1. Y3Co20B6 (Fm-3m), Co migration by the vacancy mechanism, path: the easiest: ML-r2SCAN on a learned potential's paths diffusion energy barrier 1.58 eV
2. OPo₂Pr₂ (P4̄3m), interstitial Pr diffusion, ion charge: 3, path: the easiest: ML-HSE06 on a learned potential's paths diffusion energy barrier 1.34 eV
3. GeLi₃PS₆ (Pmn2₁), V_Li migration, ion charge: 1, path: the easiest: ML-r2SCAN on a learned potential's paths diffusion energy barrier 0.46 eV
4. GaInS₃ (R3c), V_S migration, ion charge: -2, path: the easiest: ML-HSE06 on a learned potential's paths diffusion energy barrier 1.01 eV